Estimates for ideal, clean interfaces

compound, method, work of separation [J/m²]
film of tetragonal Ti2N (210) on β-Ta2N (11-2-1), estimated r2SCAN+rVV10, 4.85
Cmcm NiB(111) on I4/mmm HfH2(112), estimated r2SCAN+rVV10, 2.87
film of cubic PtP2 (100) on cubic KTaO3 (100), estimated r2SCAN+rVV10, 0.49
film of cubic HfO2 (111) on orthorhombic Zn2SnO4 (011) [spinel (111)], estimated r2SCAN+rVV10, 1.97
film of tetragonal AgLaOS (001) on cubic GeTe (100), estimated r2SCAN+rVV10, 0.94
film of D03 Fe3Al (110) on monoclinic Pt3Si (10-1), estimated r2SCAN+rVV10, 4.01
P6/mmm YSi2(10-10) on P6/mmm VB2(10-11), estimated r2SCAN+rVV10, 2.33
film of orthorhombic W2C (101) on NiAs-type RhTe (10-11), estimated r2SCAN+rVV10, 3.7